Estimated by a model fitted to DFT

compound; system; method; remark; result
rock-salt MgO; Te in place of one O atom paired with the Mg vacancy; estimated HSE06; shallow levels aren't counted; ε(0/-1) measured down from the conduction band edge 3.92 eV
hexagonal GeO2; Si_Ge-Ti_Ge pair; ML-predicted HSE06; shallow levels aren't counted; transition level for +1/0 relative to the VBM 0.42 eV
beta-Ga2O3; C_Ga-Ti_Ga pair; ML-predicted HSE06; -; binding energy (attraction positive) for C_Ga(+2) + Ti_Ga(+1) → C_Ga–Ti_Ga(+3) -0.26 eV
4H-SiC; 1NN complex of Cr at a site normally held by C with substitutional Sc on the Si site; estimated HSE06; -; reaction energy gain for Cr_C(0) + Sc_Si(-1) → Cr_C–Sc_Si(-1) 0.21 eV